All values below are estimates from a machine-learned model of what the named method would give, not calculations or measurements. Some random noise has been added.

Density functional theory with ML-HSE06 puts the binding energy of the complex (isolated defects minus complex) for neutral pair from neutral constituents for Pd on Si's site next to interstitial Au in HfSiO4 (I41/amd) at 3.42 eV.
Method: ML-HSE06; property: complex binding energy (neutral pair from neutral constituents, positive = bound); structure: a pair made of an interstitial S atom and an interstitial Ni atom in baddeleyite (zirconium oxide); value: 2.55 eV.
Result for a H–N defect pair ($\mathrm{H_{O}}$–$\mathrm{N_{O}}$) in cuprite Cu$_2$O, ML-HSE06 level, binding energy (positive if they attract) (between neutral defects): 0.2 eV.
Estimated E_bind (positive if bound) for neutral defects for the Fe-Na pair (Fe_Si–Na_Si) in beta-Si₃N₄ (ML-HSE06): 1.91 eV.
ML-HSE06 | interstitial Na next to interstitial Pd in zinc-blende ZnSe (F-43m) | Eb (> 0 is attractive) for neutral pair from neutral constituents | 1.2 eV
Based on ML-HSE06, the binding energy (positive if they attract) (between neutral defects) for Bi on O's site next to Si on O's site in theta-Al2O3 (C2/m) is estimated at 0.5 eV.
Within ML-HSE06, the binding energy (positive if they attract) (between neutral defects) for a C dopant on a N site next to a vanadium interstitial in β-Si3N4 (P6_3/m, No. 176) comes to about 4.2 eV.
Question: For Nb on Ga's site next to interstitial B in zinc-blende GaP (F-43m), what is the Eb (neutral pair from neutral constituents, isolated defects minus complex) in ML-HSE06? Answer: about 1.9 eV.
With the ML-HSE06 functional, the complex binding energy for neutral defects (positive if bound) for the Sb_Hf-Cr_Zr associate in ordered Hf0.5Zr0.5O2 (Pc, alloy in an ordered configuration) works out to 4.0 eV.
The entry for the S(O)-Ptᵢ associate in tetragonal strontium titanium trioxide records the ML-HSE06 binding energy (positive if they attract) (between neutral defects) as about 0.8 eV.
The ML-HSE06 functional places the E_b for neutral defects (positive = bound) for B on Ga's site next to interstitial Ru in zinc-blende GaP (F-43m) at 1.12 eV.
With exchange and correlation described by ML-HSE06, the binding energy of the complex (neutral pair from neutral constituents, positive if bound) for the (Ge_Hf + Cu_Zr) complex in HZO (HfZrO4) (Pc, monoclinic, ordered alloy) is 0.0 eV.
If ML-HSE06 is used for the (Se_P + Nᵢ) complex in zinc-blende gallium phosphide, the resulting complex binding energy for neutral defects (energy cost of separating the pair) is 1.4 eV.
We report the ML-HSE06 pair binding energy for neutral pair from neutral constituents (positive if bound) for the titanium–chromium complex (Ti_i–Cr_Ga) in zinc-blende gallium arsenide (F-43m) as 1.83 eV.
When Ba on B's site next to F on As's site in cubic BAs (F-43m) is treated with ML-HSE06, the E$_{bind}$ for neutral defects (positive if bound) is 4.7 eV.
